Approximate values from a learned model for possibly hypothetical materials (not calculations).

orthorhombic AcH3 [Pnnm], (501) face by ML-r²SCAN => surface formation energy 0.65 J/m2
a-SiO2/a-HfO2 heterostructure with a ternary oxide interlayer of 50 cation% Ac and 50 cation% Ce by ML-r²SCAN (remark: a learned potential made the glass; this method failed a lab check; the HfO2 is largely crystalline) => gate threshold voltage shift -0.540 V
two-layer LiAlP2Se6 by ML-r2SCAN+rVV10 (remark: this method failed a lab check) => work of separation W_sep 0.239 J/m2
cubic ZnIn2Se4 [Fd-3m] by ML-r²SCAN => high-frequency dielectric constant ε∞ (r2SCAN) 8.2
monoclinic CaCuSePt [P2_1/c] by ML-r2SCAN+rVV10 => directionally averaged lattice thermal conductivity κl at 300 K for a monoisotopic composition (Peierls–Boltzmann equation, r2SCAN) 1.87 W/m-K
two-layer TlOCl by ML-r2SCAN+rVV10 (remark: this method failed a lab check) => work of separation W_sep 0.290 J/m2
amorphous 61.1SiO2-25.7Y2O3-13.2La2O3 (mol%) by ML-r²SCAN (remark: a learned potential made the glass) => predicted electronic band gap taking tail states into account 4.54 eV
ThCoH6 [R-3m] by ML-r²SCAN => predicted bandgap 1.41 eV
Sr2PtRhF8 [C2/m] by ML-HSE => predicted bandgap 2.36 eV
film of CuPd(110) on Nb-terminated NbB2(0001) by ML-r2SCAN+rVV10 (remark: this method failed a lab check) => W_sep 4.78 J/m2
monoclinic BiAlSn6O16 [P2] by ML-r²SCAN => predicted bandgap 1.17 eV
film of ε-Ni3N(10-11) on zircon-type ZrSiO4(110) by ML-r2SCAN+rVV10 with HSE06 band edges (remark: this method failed a lab check) => n-SBH 1.96 eV
hexagonal Ni2As [P-62m] by ML-r²SCAN => ΔHf -0.17 eV/atom
ilmenite-type CaSnO3(10-14) with a trigonal ZrS2(0001) overlayer, coincidence cell 3 by ML-r2SCAN+rVV10 with HSE06 band edges => valence band offset Ev(ZrS2) − Ev(CaSnO3) 1.37 eV
Cmcm ZrSi2(010) on P4mm BaTiO3(110) by ML-r2SCAN+rVV10 with HSE06 band edges (remark: this method failed a lab check) => n-SBH 0.06 eV
a-Si0.61Ca0.39O0.568N0.695 by ML-r2SCAN with HSE06's shift (remark: a learned potential made the glass; this method failed a lab check) => predicted Tauc gap energy ET 4.77 eV
ML α-In2Se3 (octahedral In down) in contact with Ca2N by ML-r2SCAN+rVV10 => work of adhesion W_adh for rigid separation 2.81 J/m2
tetragonal NaGeBO4 [I-4], B vacancy (V_B) by ML-r2SCAN with HSE06 band edges (remark: further charges may be stable) => (0/-) level relative to the valence band maximum 2.71 eV
amorphous 52Al2O3-48Ta2O5 (mol%) by ML-r2SCAN with HSE06's shift (remark: a learned potential made the glass; this method failed a lab check) => predicted Tauc gap energy ET 4.89 eV
In3Si4 [R-3m], In and Si on each other's sites, charge: 0 by ML-r2SCAN+rVV10 => formation energy of a pair of neighbouring anti-site defects 0.71 eV
trigonal KCoZnH6 [P312] by ML-r²SCAN => mh 5.7 m_e
monoclinic Na2CuEr2O4F6·2H2O [P2_1/c], (012) face, from the bulk band edges by ML-HSE (remark: 4f levels left out) => ionization energy 7.34 eV
cubic BaTe(100) with a tetragonal Ca2ZnN2(001) overlayer by ML-r2SCAN+rVV10 with HSE06 band edges => valence band offset Ev(Ca2ZnN2) − Ev(BaTe) 0.81 eV
Rh, isolated Zr solute atom by ML-r²SCAN => E_sol relative to the pure solute element -2.34 eV
film of CaSi on a-SiO2 by ML-r²SCAN (remark: a learned potential made the glass; this method failed a lab check) => effective work function 3.01 eV
Gd2Mo4O15 [P21/c] by ML-r²SCAN => shear modulus 26.4 GPa
amorphous In33Zn24Ga24Sn19 oxide by ML-r2SCAN+rVV10 (remark: a learned potential made the glass) => mass per unit volume 6.23 g cm⁻³
film of rhombohedral InGaZnO4(11-20) on tetragonal ZrAl3(001) by ML-r2SCAN+rVV10 (remark: this method failed a lab check) => W_sep 2.40 J/m2
amorphous 56TiO2-44SiO2 (mol%) by ML-HSE (remark: a learned potential made the glass) => predicted electronic band gap taking tail states into account 4.32 eV
film of Ni(111) on BaO-terminated BaZrO3(001) by ML-r2SCAN+rVV10 with HSE06 band edges => n-SBH 1.82 eV
amorphous 39.8Y2O3-37.2Lu2O3-23HfO2 (mol%) by ML-r2SCAN with HSE06's shift (remark: a learned potential made the glass; this method failed a lab check) => predicted Tauc gap energy ET 5.23 eV
amorphous 57.1ZnO-27.1In2O3-15.7Al2O3 (mol%) by ML-r2SCAN+rVV10 (remark: a learned potential made the glass) => elastic modulus (E) 105 GPa